formula, space group, theory, remark, result
AcSbO2Se, No. 63, ML-r2SCAN, without LO-TO splitting, maximum zone-center phonon frequency (no LO-TO splitting) 542 cm-1
a-As56B23H12O9 (density 2.474 g/cm³), -, ML-r2SCAN+rVV10, a learned potential made the glass, formation energy per atom 0.0 eV/atom
FeGa2Cr(101), No. 82, ML-r2SCAN+rVV10, -, electron work function 4.5 eV
Bi3Rh2Y2, No. 12, ML-r2SCAN+rVV10, -, plasma frequency ω_p 3.1 eV